Output of a DFT surrogate for materials that may not exist.

Cs3Al3MoAs3F22 [P-1] was studied in ML-HSE06, where its estimated bandgap energy equals 3.77 eV. Ba2Al6SnTe12 [C2] was studied in ML-GW (G0W0@r2SCAN), where its estimated bandgap energy equals 2.71 eV. Au2ZrSe3 [C2/m] was studied in ML-HSE06, where its estimated bandgap energy equals 0.95 eV. Within ML-HSE06, Rb3NdO(CO3)(O2)2 [Cm, No. 8] (remark: 4f levels left out) is found to have an estimated bandgap energy of 3.85 eV. Within ML-GW (G0W0@r2SCAN), MgBi2Nb2O9 [I4/mmm, No. 139] is found to have an estimated bandgap energy of 3.22 eV. Within ML-HSE06, PaLiCl6 [C2/m] is found to have an estimated bandgap energy of 4.02 eV. CuRu(PO4)2 [P2_1/m, No. 11] was studied in ML-HSE06, where its estimated bandgap energy equals 2.12 eV. Within ML-DD-RSH-CAM with spin-orbit coupling, Cs5InTe3 [P1] is found to have an estimated bandgap energy of 2.67 eV. NaMg6AlSi3O13(OH)F [P-1, No. 2] was studied in ML-HSE06, where its estimated bandgap energy equals 6.52 eV. Within ML-HSE06, MnTi6S12 [C2/m, No. 12] is found to have an estimated bandgap energy of 0.00 eV. Within ML-HSE06, Zn3MnS4 [P3m1] is found to have an estimated bandgap energy of 3.37 eV. K2SmEuTi3O10 [P2_1/c, No. 14] was studied in ML-HSE06 (remark: 4f levels left out), where its estimated bandgap energy equals 3.28 eV. Ca6AlGe2SbAs4 [P2_1/m, No. 11] was studied in ML-HSE06, where its estimated bandgap energy equals 0.66 eV. Within ML-HSE06, CeSn3Zr4O16 [I-4m2, No. 119] is found to have an estimated bandgap energy of 3.64 eV. FrAgCu2Cl4 [I222, No. 23] was studied in ML-HSEsol, where its estimated bandgap energy equals 3.57 eV. Within ML-HSE06, Li6Hf2ZrN6 [P-31m, No. 162] is found to have an estimated bandgap energy of 2.88 eV.